ML-r²SCAN predicts that Cu9Fe3V5Al3Ca12 (No. 129) has a R(550 nm) of 55 %.